compound & space group & method & remark & top optical phonon [cm-1] \\
\hline
ErYAl2O6 & Pmc21 & ML-r²SCAN & without LO-TO splitting & 742 \\
rhombohedral RuGaSr2O6 & #146 & ML-r²SCAN & without LO-TO splitting & 766 \\
SrSe3 & Aea2 & ML-r2SCAN+rVV10 & without LO-TO splitting & 258 \\
monoclinic ScAsO4 & #14 & ML-r²SCAN & without LO-TO splitting & 914 \\
orthorhombic Sn2Ti & #70 & ML-r²SCAN & without LO-TO splitting & 253 \\
tetragonal SrIn3Te4Pt2 & #115 & ML-r²SCAN & without LO-TO splitting & 184 \\
rhombohedral Mo3Li2Se4 & #148 & ML-r2SCAN+rVV10 & without LO-TO splitting & 383 \\
Mg3Be4Zn2O9 & C2 & ML-r²SCAN & without LO-TO splitting & 808 \\
Ge2B5As5H22C6 & P2/c & ML-r2SCAN+rVV10 & without LO-TO splitting & 3167 \\
rhombohedral Ca3TeO6 & #148 & ML-r²SCAN & without LO-TO splitting & 722 \\
MnSn2Si2O7 & P-421m & ML-r²SCAN & without LO-TO splitting & 1037 \\
Na2CuZnF6 & P21/c & ML-r²SCAN & without LO-TO splitting & 524 \\
LaAl6N7 & P63 & ML-r²SCAN & without LO-TO splitting & 851 \\
Cs2CePd3S6 & Fmmm & ML-r2SCAN+rVV10 & without LO-TO splitting & 350 \\
cubic Ni4Zn2Nb8NO2 & #227 & ML-r²SCAN & without LO-TO splitting & 601 \\
tetragonal VNdO4 & #141 & ML-PBE0 & without LO-TO splitting & 916 \\
rhombohedral Bi2GaLaO6 & #167 & ML-r²SCAN & without LO-TO splitting & 625 \\
orthorhombic AlCuP2S6 & #43 & ML-r²SCAN & without LO-TO splitting & 600 \\
triclinic Mo2BeSrF16 & #2 & ML-r²SCAN & without LO-TO splitting & 875 \\
monoclinic PtSeS & #14 & ML-r2SCANh & without LO-TO splitting & 356 \\
triclinic Ca10P6O24S & #2 & ML-r²SCAN & without LO-TO splitting & 1125 \\
monoclinic Sc6GeP2S3 & #12 & ML-r²SCAN & without LO-TO splitting & 346 \\
Ca3SnF2 & Cmcm & ML-r²SCAN & without LO-TO splitting & 374 \\
trigonal In2CaO4 & #156 & ML-r²SCAN & without LO-TO splitting & 621 \\